Estimates, from a fitted model

Columns: ML-estimated volume per atom [Å³/atom]; ML-estimated bulk modulus K [gigapascals]; ML-estimated formation enthalpy [eV atom⁻¹]
In(SeO<sub>4</sub>)Cl is 17.0 30.0 -1.2
AgH9Hf6BrCl2 is 12.5 79 -0.73
strontium iron bismuth boride Sr<sub>21</sub>Fe<sub>8</sub>Bi<sub>7</sub>B<sub>12</sub> is 25 46.0 -0.44
Sr3BiRhO6 is 14.9 103 -2.3
AsDyMoRb<sub>2</sub>S<sub>8</sub> is 27 20.6 -1.1
Sr3CsOs2O9 is 14.8 96 -2.2
Ta<sub>2</sub>S<sub>3</sub>O<sub>14</sub> is 12.7 48.9 -2.0
iron cobalt tungsten oxide FeCoWO<sub>6</sub> is 10.5 194 -1.8
Ag<sub>5</sub>Te<sub>2</sub>F is 21 55 -0.40
H<sub>13</sub>RuN<sub>5</sub>F<sub>2</sub>O<sub>2</sub> is 8.4 21.8 -0.58
MnNa4N2O6 is 13.2 35.7 -1.2
Bi2WS4(MoS3)2 is 21 41.8 -0.61
Cs2GdLiCl6 is 29 22.8 -2.5
Ce-Ir-Zn compound Ce<sub>4</sub>IrZn is 27 49.5 -0.45
K2ZrSi6O15 is 14.2 75 -3.1
Sn(Rh<sub>3</sub>Te<sub>4</sub>)<sub>2</sub> is 22 95 -0.44
K<sub>2</sub>LaPWO<sub>8</sub> is 15.7 52 -2.8
CuH<sub>4</sub>Pb<sub>2</sub>(IO<sub>2</sub>)<sub>2</sub> is 17.3 26.3 -1.0
Mg3As2H44O30 is 8.6 28.0 -1.3
La-Ru compound LaRu is 23 84 -0.23
barium strontium vanadium oxide Ba<sub>3</sub>SrV<sub>2</sub>O<sub>9</sub> is 16.3 69 -3.1
BaWSeO<sub>5</sub>F<sub>2</sub> is 15.0 40.4 -2.4
strontium ytterbium erbium fluoride Sr<sub>1.3</sub>Yb<sub>0.05</sub>Er<sub>0.015</sub>F<sub>1.7</sub> (Fm-3m, #225) is 21 45.1 -3.4
FeCo<sub>3</sub>B<sub>4</sub>O<sub>12</sub> is 9.0 176 -2.0